Estimates for ideal, clean interfaces

{"formula": "SiGe(110) grown on Na₂O(110)", "xc": "ML-predicted r2SCAN+rVV10", "work of separation [J/m²]": 2}
{"formula": "Pm-3m RbCaF3(110) on F-43m InSb(110)", "xc": "ML-predicted r2SCAN+rVV10", "work of separation [J/m²]": 0.7}
{"formula": "ZrRh₃(100) grown on Pd₂₀Te₇(011̄2)", "xc": "ML-predicted r2SCAN+rVV10", "work of separation [J/m²]": 3.5}
{"formula": "Fm-3m Au(100) on R-3m HgIn(01-12)", "xc": "ML-predicted r2SCAN+rVV10", "work of separation [J/m²]": 2}
{"formula": "ScNbO₄(110) grown on ferroelectric orthorhombic ZrO₂(100)", "xc": "ML-predicted r2SCAN+rVV10", "work of separation [J/m²]": 1.9}
{"formula": "InGaO₃(101̄2) grown on InGaP₂(112) [zincblende (110)]", "xc": "ML-predicted r2SCAN+rVV10", "work of separation [J/m²]": 1.2}
{"formula": "IrSi(010) grown on SrZnF₄(101)", "xc": "ML-predicted r2SCAN+rVV10", "remark": "this method failed a lab check: work of separation", "work of separation [J/m²]": 1.6}
{"formula": "Al₃Sc(111) on a Ta-terminated tungsten carbide-type TaN(101̄2) substrate", "xc": "ML-predicted r2SCAN+rVV10", "remark": "this method has passed no lab check, and failed one on pairs that react", "work of separation [J/m²]": 3.1}
{"formula": "ZrTe(112̄0) grown on PbTe(100)", "xc": "ML-predicted r2SCAN+rVV10", "remark": "this method failed a lab check: work of separation", "work of separation [J/m²]": 1}
{"formula": "Ti(0001) on an OsO₂(110) substrate", "xc": "ML-predicted r2SCAN+rVV10", "remark": "this method has passed no lab check, and failed one on pairs that react", "work of separation [J/m²]": 6.4}
{"formula": "Fd-3m ScNi2(110) on P63/mmc PtSb(10-11)", "xc": "ML-predicted r2SCAN+rVV10", "work of separation [J/m²]": 3.4}
{"formula": "CoAl(110) on a B-terminated ReB₂(0001) substrate", "xc": "ML-predicted r2SCAN+rVV10", "remark": "this method has passed no lab check, and failed one on pairs that react", "work of separation [J/m²]": 3.3}
{"formula": "TiC(100) grown on Tc(101̄0)", "xc": "ML-predicted r2SCAN+rVV10", "work of separation [J/m²]": 3.6}
{"formula": "P-6m2 WC(10-11) on Pnma GeS(100)", "xc": "ML-predicted r2SCAN+rVV10", "remark": "this method failed a lab check: work of separation", "work of separation [J/m²]": 2.1}
{"formula": "RhTe(101̄0) grown on Pt₂Si(100)", "xc": "ML-predicted r2SCAN+rVV10", "work of separation [J/m²]": 1.8}
{"formula": "Im-3m Li(100) on Fd-3m ZrMo2(100)", "xc": "ML-predicted r2SCAN+rVV10", "work of separation [J/m²]": 2.2}